Formula  Symmetry  Theory  Remark  Result
Al0.125Ga0.875As/GaAs0.8125P0.1875 heterojunction, strained to GaSb (001)  -  ML-HSE06 + SOC  this method failed a lab check  electron barrier from the first layer into the second 0.00 eV
BaCuTaS4  P21/m  ML-r2SCAN+rVV10  -  mean electron mass 1.52 electron masses
1L PtS2 supported on RhTe2  -  ML-r2SCAN+rVV10 with HSE06 band edges  this method failed a lab check  electron barrier 0.88 eV
Zr5Te4 on top of AlGaN2(10-10)  -  ML-r2SCAN with HSE06 band edges  this method failed a lab check  electron barrier 1.44 eV